Estimated by a model fitted to DFT

We ran estimated r2SCAN on interstitial Te atoms in the 0 charge state in HfO2 (polar orthorhombic) and found that its rate-limiting migration barrier is 1.14 eV.
We ran estimated HSE06 on a Be atom occupying a Si site paired with Sn in place of one C atom in 3C-SiC (remark: shallow levels aren't counted) and found that its depth of the -1/-2 level below the CBM is 0 eV.